ML-r²SCAN with hybrid band edges gives InTbO3 deposited on gallium nitride (remark: a learned potential made the glass; this method failed a lab check; 4f levels left out) an electron barrier of -0.54 eV.